Within ML-hybrid DFT (HSE06), Cu₂GeO₃ [Cc] is found to have a clamped-ion dielectric permittivity ε(∞) of 4.5.